At the ML-DFT (r2SCAN) level, the dilute limit of Au doping in W (#194) shows a solution enthalpy referenced to the pure solute element of 1.8 eV.